Estimated by a model fitted to DFT

Compound  Functional  Remark  Result
cubic Ni$_3$Ge(110)/cubic ZnGa$_2$O$_4$(110)  estimated r2SCAN+rVV10  this method failed a lab check: work of separation  interface separation energy 2.01 J m-2
cubic Co$_2$MnSi(211)/cubic CeO$_2$(111)  estimated r2SCAN+rVV10  this method failed a lab check: work of separation  interface separation energy 1.95 J m-2
cubic YH$_2$(110)/cubic GaN(110)  estimated r2SCAN+rVV10  this method failed a lab check: work of separation  interface separation energy 1.8 J m-2
fcc Ag(100)/rhombohedral Cs$_2$O(0001)  estimated r2SCAN+rVV10  this method failed a lab check: work of separation  interface separation energy 0.44 J m-2
hexagonal Ru(0001)/tetragonal CrO$_2$(110)  estimated r2SCAN+rVV10  -  interface separation energy 1.92 J m-2
Nb(110)/PtSi(111)  estimated r2SCAN+rVV10  this method has passed no lab check, and failed one on pairs that react  work of interfacial separation per unit area 3.85 J m-2
cubic SnF$_3$(100)/tetragonal MgH$_2$(110)  estimated r2SCAN+rVV10  -  interface separation energy 0.84 J m-2
C15 MgCu$_2$(110)/half-Heusler LiZnN(110)  estimated r2SCAN+rVV10  this method failed a lab check: work of separation  interface separation energy 2.23 J m-2
Pnma Ba3GeO(010) on I4/mmm Sr2ZnN2(001)  estimated r2SCAN+rVV10  -  interface separation energy 0.78 J m-2
tetragonal Mn$_2$Au(103)/trigonal SrZn$_2$P$_2$(10-11)  estimated r2SCAN+rVV10  this method failed a lab check: work of separation  interface separation energy 1.33 J m-2
hexagonal Zr$_5$Al$_3$C(0001)/cubic CoAl(110)  estimated r2SCAN+rVV10  -  interface separation energy 3.63 J m-2
hexagonal LaZn$_5$(0001)/rutile IrO$_2$(101)  estimated r2SCAN+rVV10  -  interface separation energy 3.43 J m-2
P6/mmm ZrB2(10-11) on Fm-3m PbS(100)  estimated r2SCAN+rVV10  this method failed a lab check: work of separation  interface separation energy 1.77 J m-2
hexagonal YCu$_5$(10-10)/hexagonal Tc(0001)  estimated r2SCAN+rVV10  -  interface separation energy 3.37 J m-2
Rh(001)/MgAl$_2$O$_4$(001)  estimated r2SCAN+rVV10  this method failed a lab check: a work of adhesion's change between two substrates  work of interfacial separation per unit area 1.21 J m-2
β′-NbRu(110)/rhombohedral Al$_2$O$_3$(0001)  estimated r2SCAN+rVV10  this method failed a lab check: work of separation  interface separation energy 2.48 J m-2
Ti(0001) on C-ended WC(0001) (tungsten carbide structure)  estimated r2SCAN+rVV10  this method has passed no lab check, and failed one on pairs that react  work of interfacial separation per unit area 10.04 J m-2
antiperovskite Ti$_3$AlN(100)/tetragonal BaNb$_4$O$_6$(100)  estimated r2SCAN+rVV10  -  interface separation energy 4.43 J m-2
cubic HfRu(110)/pyrite-type CuS$_2$(110)  estimated r2SCAN+rVV10  -  interface separation energy 3.61 J m-2
hexagonal Ti(0001)/CsCl-type TmTl(111)  estimated r2SCAN+rVV10  -  interface separation energy 2.73 J m-2
hexagonal NbB$_2$(10-11)/hexagonal GaN(10-10)  estimated r2SCAN+rVV10  this method failed a lab check: work of separation  interface separation energy 1.73 J m-2
RuAl(110)/C49-structured TiSi$_2$(111)  estimated r2SCAN+rVV10  this method has passed no lab check, and failed one on pairs that react  work of interfacial separation per unit area 3.76 J m-2
Au(001)/TiSi-terminated Ti$_5$Si$_3$(10−11)  estimated r2SCAN+rVV10  this method has passed no lab check, and failed one on pairs that react  work of interfacial separation per unit area 3.16 J m-2
I4/mmm TiGa3(112) on C2/m NbSb2(20-1)  estimated r2SCAN+rVV10  -  interface separation energy 1.69 J m-2
cubic TiN(100)/h-YInO$_3$(10-10)  estimated r2SCAN+rVV10  this method failed a lab check: work of separation  interface separation energy 1.32 J m-2
cubic MgAu(100)/cubic Sr$_3$SnO(100)  estimated r2SCAN+rVV10  -  interface separation energy 1.74 J m-2
hexagonal Zr$_5$Al$_3$C(10-11)/rhombohedral RbSmSe$_2$(10-14)  estimated r2SCAN+rVV10  this method failed a lab check: work of separation  interface separation energy 1.48 J m-2
hexagonal SrAg$_5$(11-21)/hexagonal Ho(0001)  estimated r2SCAN+rVV10  -  interface separation energy 2.35 J m-2
hexagonal InGaO$_3$(10-12)/orthorhombic RuSb$_2$(101)  estimated r2SCAN+rVV10  -  interface separation energy 1.42 J m-2
P-6m2 TaN(10-10) on P-4m2 CdZnTe2(100) [zincblende (110)]  estimated r2SCAN+rVV10  this method failed a lab check: work of separation  interface separation energy 0.35 J m-2
monoclinic Cu$_2$GeSe$_3$(010)/cubic GaN(110)  estimated r2SCAN+rVV10  -  interface separation energy 1.03 J m-2
P63/mcm Nb5N6(10-12) on P63/mmc Ti3Al(0001)  estimated r2SCAN+rVV10  -  interface separation energy 4.03 J m-2